Surrogate-model predictions

1. Zr3Al3C5 (0001)/LaGa2 (0001): ML-r2SCAN+rVV10 work of separation 2.38 J/m²
2. Cu3Al (100)/PdCoO2 (01-12): ML-r2SCAN+rVV10 work of separation 2.33 J/m²
3. AlInAs2 (001) [zincblende (100)]/SnF4 (001): ML-r2SCAN+rVV10 work of separation 0.59 J/m²
4. Mg2GeO4 (110)/hexagonal CuAlO2 (10-10): ML-r2SCAN+rVV10 work of separation 1.01 J/m²
5. ThNi2 (0001)/β-W (100): ML-r2SCAN+rVV10 work of separation 5.26 J/m²
6. P63/mmc Sr(0001) on Fm-3m SrO(100): ML-r2SCAN+rVV10 (remark: this method failed a lab check: work of separation) work of separation 0.52 J/m²
7. I4/mmm In(101) on Pbca ZnSb(001): ML-r2SCAN+rVV10 (remark: this method failed a lab check: work of separation) work of separation 0.72 J/m²
8. TbTe (100)/MgSe (100): ML-r2SCAN+rVV10 (remark: this method failed a lab check: work of separation) work of separation 0.49 J/m²